Calculated results with some random noise added

Ge-I, one H atom in an interstitial position directly beside substitutional C on the Ge site; approximate HSE06; 0/-1 level, VBM-referenced: 0.68 eV
HfZrO4 (space group Pc), La atom occupying a Zr site next to Ta on the Hf site, an ordered alloy; approximate HSE06; 0/-1 thermodynamic level (from VBM): 4.6 eV
C-type Y2O3, Hf on Y's site; approximate HSE06; +1/0 ionization level above the VBM: 4.96 eV
cubic In2O3, Mg on In's site; approximate HSE06 (remark: the host may rearrange around Mg_In(+1)); transition level for +1/0 relative to the VBM: 0.39 eV
monoclinic HfO2, single Lu atom replacing Hf next to the Mg-on-Hf substitution; approximate HSE06 (remark: the host may rearrange around Lu_Hf–Mg_Hf(+2); the host may rearrange around Lu_Hf–Mg_Hf(+1)); +2/+1 level, VBM-referenced: -0.04 eV
wurtzite AlN (space group P63mc), N vacancy beside a Ca_Al substitution; approximate HSE06 (remark: at or just beyond a band edge in HSE06); energy of the -2/-3 transition above the valence band top: 5.66 eV
α-Al2O3, Si replacing an Al atom beside C substituting for Al; approximate HSE06 (remark: C_Al–Si_Al(-2) has rearranged away from the named sites; the host may rearrange around C_Al–Si_Al(-2)); -1/-2 level relative to the VBM: 6.17 eV
wurtzite GaN, complex of substitutional C on the N sublattice and In at a Ga site; approximate HSE06 (remark: C_N–In_Ga(+5) may not be converged); position of the +5/+3 level above the VBM: 0.12 eV
zinc-blende BAs, Be_B-V_As pair; approximate HSE06 (remark: Be_B–v_As(-1) can rearrange into a lower defect; Be_B–v_As can rearrange into a lower defect); 0/-1 ionization level above the VBM: 1.16 eV
wurtzite BeO, B_Be substitutional defect and B occupying one Be site side by side; approximate HSE06; position of the 0/-1 level above the VBM: 7.76 eV
monoclinic ZrO2, N on the O sublattice paired with Nb substituting for Zr at nearest-neighbour distance; approximate HSE06; thermodynamic charge transition level (0/-1) from the valence band: 4.38 eV
β-Ga2O3, Zr on Ga's site next to a vacancy of O; approximate HSE06 (remark: at or just beyond a band edge in HSE06); transition level above valence band (0/-1): 4.77 eV
4H-SiC, Be_Si-Ga_Si complex; approximate HSE06; position of the 0/-1 level above the VBM: 0.24 eV
sinoite (Si2N2O), B_Si-F_O complex; approximate HSE06 (remark: B_Si–F_O(-2) is lower with its parts further apart; the host may rearrange around B_Si–F_O(-2)); energy of the 0/-2 transition above the valence band top: 5.76 eV
rutile TiO2 (space group P42/mnm), complex of substitutional F on the O sublattice and Mg on the Ti site; approximate HSE06 (remark: sensitive to the host's soft mode; the host may rearrange around F_O–Mg_Ti(+1)); E(+1/-1) − E_VBM: 0.74 eV
diamond, Si replacing a C atom paired with Si substituting for C; approximate HSE06; transition level above valence band (0/-2): 5.24 eV
Si-I, complex of an aluminum atom occupying a silicon site and a nickel interstitial; approximate HSE06; ε(0/-1) above the valence band maximum: 0.46 eV
CuAu-I ordered InGaAs2, one Si atom in place of a host In atom and the V_Ga defect side by side, an ordered alloy; approximate HSE06 (remark: Si_In–v_Ga can rearrange into a lower defect); (-1/-2) level measured from the valence band maximum: 0.19 eV
zinc-blende GaP, nearest-neighbor pair of a Si_Ga substitution and nitrogen replacing a phosphorus atom; approximate HSE06; +1/0 level relative to the VBM: 1.56 eV
zinc-blende ZnTe, nearest-neighbour configuration of N occupying one Te site and a single Cl atom replacing Te; approximate HSE06 (remark: the host may rearrange around Cl_Te–N_Te(-2)); energy of the 0/-2 transition above the valence band top: 2.29 eV
2H-MoS2 (space group P63/mmc), S monovacancy paired with the S monovacancy at nearest-neighbour distance; approximate HSE06 (remark: v_S–v_S(-3) has its parts in two layers); -1/-3 level, VBM-referenced: 0.76 eV
tetragonal rutile SnO2, Ga substituting for Sn paired with substitutional In on the Sn sublattice; approximate HSE06; energy of the -1/-2 transition above the valence band top: 1.17 eV
rock-salt MgO, O monovacancy as a nearest neighbour of a single H interstitial; approximate HSE06 (remark: the atom fills the vacancy; at or just beyond a band edge in HSE06); thermodynamic +1/-1 level above the valence band: 6.63 eV